Machine-learning estimates, not calculations

{"formula": "polar orthorhombic HfO2", "case": "1NN complex of Ti at a site normally held by Hf with As on the Hf sublattice", "xc": "ML-HSE06", "remark": "shallow levels aren't counted", "transition level above valence band (+3/+2) [eV]": 0.37}
{"formula": "silicon", "case": "B on Si's site next to S on Si's site", "xc": "ML-HSE06", "remark": "shallow levels aren't counted", "+1/0 charge-state transition energy above the VBM [eV]": 0.84}
{"formula": "4H-SiC", "case": "O at a site normally held by C adjacent to Cl substituting for C", "xc": "ML-predicted HSE06", "remark": "shallow levels aren't counted", "(0/-1) level measured from the valence band maximum [eV]": 2.83}
{"formula": "β-Ga2O3", "case": "oxygen interstitial beside nitrogen at an oxygen site", "xc": "ML-HSE06", "remark": "shallow levels aren't counted", "0/-1 thermodynamic level (from VBM) [eV]": 2.54}